1. Al4InSe7 [Pmn2_1]: ML-r2SCAN+rVV10 predicted dE_g^dir/d ln V 0.46 eV
2. HfRh2Mn [P4/mmm]: ML-DFT (r2SCAN) mean imaginary part of the interband dielectric function from 800 to 2500 nm 24.5
3. Sr3Ni9Ba [C2/m]: ML-DFT (r2SCAN) plasmonic figure of merit −ε′/ε″ at 633 nm 0.17
4. amorphous In10Sb6Te65Se19: ML-r2SCAN+rVV10 (remark: a learned potential made the glass) ⟨CN⟩ 2.6